Calculated results with some random noise added

Within approximate r²SCAN, Ga migration by the interstitial mechanism in AlAs (space group F-43m) (zinc-blende, charge +1) is found to have a migration energy (E$_m$) for three-dimensional transport of 1.65 eV.
Au migration by the interstitial mechanism in SrTiO3 (space group I4/mcm) (tetragonal, charge +1) was studied in approximate r²SCAN, where its migration energy (E$_m$) for three-dimensional transport equals 2.26 eV.
Within approximate r²SCAN, H$_{i}$ migration in rhombohedral lanthanum aluminium oxide (space group #167) (q = +1) is found to have a migration energy (E$_m$) for three-dimensional transport of 0.05 eV.
Within approximate r²SCAN, P migration by the vacancy mechanism in SiC (space group F-43m) (3C, on Si's site, paired with a vacancy of Si, charge +1) (remark: In r2SCAN the search met a form with two or more host atoms on other elements' sites, 3.4 eV under the path's top; The program warned of excitonic_instability at the lowest form or on the highest hop, so an electronic state may not be the lowest; At the highest saddle the closed shell isn't the lowest electronic state; If the spin changes on the way, to 2 unpaired electrons, the barrier in r2SCAN could be as low as 5.68 eV; If the spin changes on the way, to 2 unpaired electrons, the barrier in HSE06 could be as low as 6.40 eV) is found to have a migration energy (E$_m$) for three-dimensional transport of 6.1 eV.
Within approximate r²SCAN, Zn$_{i}$ migration in hexagonal lanthanum sesquioxide (space group #164) (q = 0) is found to have a (0 0 1) in-plane migration barrier of 1.09 eV.
Within approximate r²SCAN, vacancy-mediated beryllium diffusion on the calcium sublattice in fluorite-type calcium difluoride (space group #225) (q = -2) is found to have a migration energy (E$_m$) for three-dimensional transport of 1.74 eV.
Within approximate r²SCAN, vacancy-mediated lanthanum diffusion on the zirconium sublattice in monoclinic zirconium(IV) oxide (space group #14) (q = -5) is found to have a migration energy (E$_m$) parallel to [0 0 1] of 2.94 eV.
Ti$_{i}$ migration in rutile germanium(IV) oxide (space group #136) (q = +2) was studied in approximate r²SCAN (remark: At the highest saddle the closed shell isn't the lowest electronic state), where its migration energy (E$_m$) parallel to [0 0 1] equals 2.08 eV.
Zn$_{i}$ migration in garnet Y$_3$Al$_5$O$_{12}$ (space group #230) (q = +2) was studied in approximate HSE06, where its migration energy (E$_m$) for three-dimensional transport equals 0.44 eV.
Within approximate HSE06, Al$_{i}$ migration in zinc-blende ZnTe (space group #216) (q = +3) (remark: In r2SCAN a form with the displaced host atom further from the guest, or the host further rearranged, lies up to 0.5 eV below the lowest compact form) is found to have a migration energy (E$_m$) for three-dimensional transport of 0.59 eV.
Zn$_{i}$ migration in α-quartz silicon(IV) oxide (space group #154) (q = 0) was studied in approximate r²SCAN, where its migration energy (E$_m$) parallel to [0 0 1] equals 0.08 eV.
Vacancy-mediated silicon diffusion on the titanium sublattice in rock-salt titanium(III) nitride (space group #225) was studied in approximate r²SCAN (remark: The lowest form has the vacancy as far from the guest as the definition allows, so they may repel, and be kept together only by the definition), where its migration energy (E$_m$) for three-dimensional transport equals 3.96 eV.
Within approximate HSE06, Na migration by the interstitial mechanism in Al2O3 (space group R-3c) (corundum, charge +1) is found to have a (0 0 1) in-plane migration barrier of 2.37 eV.
Within approximate r²SCAN, Sc migration by the vacancy mechanism in SnO2 (space group P42/mnm) (rutile, on Sn's site, paired with a vacancy of Sn, charge -5) (remark: r2SCAN's barrier changed by -0.33 eV from the smaller supercell to the larger, so it may not be converged in the cell's size; The guest and the vacancy have formal charges of one sign, so they may repel, and be kept together only by the definition) is found to have a migration energy (E$_m$) for three-dimensional transport of 2.04 eV.
Ni$_{i}$ migration in zircon-type hafnium(IV) silicate (space group #141) (q = +2, unpaired electrons: 2) was studied in approximate r²SCAN, where its migration energy (E$_m$) parallel to [0 0 1] equals 0.62 eV.
Within approximate r²SCAN, K migration by the interstitial mechanism in Cu2O (space group Pn-3m) (cuprite, charge +1) is found to have a migration energy (E$_m$) for three-dimensional transport of 0.49 eV.